# Approximate values from a learned model

formula  space group  functional  real part of the dielectric constant at a wavelength of 633 nm
YMg9V2B16Os6  #194  ML-r2SCAN  6.9
Sr3B8Zn3  #71  ML-r2SCAN  -0.7
CaMg4SbPd2Pt6  #164  ML-r2SCAN  -6.6
Ta10Ti5Cr15P18  #38  ML-r2SCAN  1.4
CaPdAgZn2  Imm2  ML-r2SCAN  -15.7
Ca16Pd3RuPt3Rh  P-3m1  ML-r2SCAN  -6.6
Y2Mn4AlSc3  #115  ML-r2SCAN  -2.1
NiTaNb3  #63  ML-r2SCAN  -10.2
SrLa3Ga8Pd12  #5  ML-r2SCAN  -4.4
La4GeAs2Te  #10  ML-r²SCAN+rVV10  6.5
Sr2Cu3Sn4  Fmmm  ML-r2SCAN  -10.1
Zr6CuZn  #200  ML-r2SCAN  -13.5